Estimated by a model fitted to DFT

the ThNi₂(0001) [P6/mmm]/W(110) [Im-3m] interface was studied in ML-estimated r2SCAN+rVV10, where its work of separation equals 4.9 J/m².
Within ML-estimated r2SCAN+rVV10, the W₂B(101) (CuAl2 type)–Cd(0001) interface (remark: this method has passed no lab check, and failed one on pairs that react) is found to have a work of separation of 2.4 J/m².
the LaZn(110) [Pm-3m]/InTe(100) [Fm-3m] interface was studied in ML-estimated r2SCAN+rVV10, where its work of separation equals 1.5 J/m².
the CuAl₂(101) [I4/mcm]/ScS(100) [Fm-3m] interface was studied in ML-estimated r2SCAN+rVV10, where its work of separation equals 1.2 J/m².